Task: estimate the ML-r2SCAN+rVV10 result for a film of I-4 Cu2ZnSnS4(100) on P-3m1 BaMg2As2(0001), lattice match 2.
Answer: interface dipole 1.30 eV

Q: What does ML-r2SCAN+rVV10 give for Pn-3m Cu2O(111) on P-3m1 La2O3(0001)?
A: The interface dipole is 1.22 eV.

Q: What does ML-r2SCAN+rVV10 give for P4/nmm ThOTe(001) on P63mc CdSe(10-10)?
A: The interface dipole is -0.32 eV.

Q: What does ML-r2SCAN+rVV10 give for a film of P-6m2 WN(0001) on P2_1/m PbTi3O7(001)?
A: The interface dipole is 1.17 eV.

Q: What does ML-r2SCAN+rVV10 give for a film of Fm-3m LaP(100) on I4/mmm K2HgO2(001), lattice match 2?
A: The interface dipole is 2.57 eV.

Task: estimate the ML-r2SCAN+rVV10 result for Pm-3m MgPd(110) on R-3m GeSb2Te4(0001), fit 2.
Answer: interface dipole -0.07 eV

Task: estimate the ML-r2SCAN+rVV10 result for Fd-3m Ti2C(100) on Fd-3m Si(100).
Answer: interface dipole -0.81 eV

Task: estimate the ML-r2SCAN+rVV10 result for P4/nmm TmOI(001) on Ia-3 Gd2O3(110).
Answer: interface dipole -0.16 eV

Task: estimate the ML-r2SCAN+rVV10 result for P63mc AlN(10-10) on Fm-3m ZrO2(111).
Answer: interface dipole 0.14 eV

Task: estimate the ML-r2SCAN+rVV10 result for a film of Pnma SrY2O4(100) on Pna2_1 CdP2(110).
Answer: interface dipole -1.71 eV

Task: estimate the ML-r2SCAN+rVV10 result for a film of Cmcm YSi(001) on Pnma SrTiO3(010).
Answer: interface dipole -0.49 eV

Task: estimate the ML-r2SCAN+rVV10 result for a film of Fm-3m Ir(111) on Pnma SrSnO3(010), lattice match 3.
Answer: interface dipole 0.91 eV

Task: estimate the ML-r2SCAN+rVV10 result for a film of I-42m Cu2HgSiTe4(110) on R-3m TlSbTe2(10-11).
Answer: interface dipole 0.48 eV

Q: What does ML-r2SCAN+rVV10 give for a film of P6_3mc BeO(0001)A on P-3m1 Mg3Nb6O11(0001)?
A: The interface dipole is 0.03 eV.

Q: What does ML-r2SCAN+rVV10 give for a film of Pm-3m Mg3NF3(100) on P6_3/mmc MoS2(0001)?
A: The interface dipole is -0.39 eV.

Task: estimate the ML-r2SCAN+rVV10 result for C2/m CoGe(001) on P-3m1 Ag2BaS2(10-11).
Answer: interface dipole 0.85 eV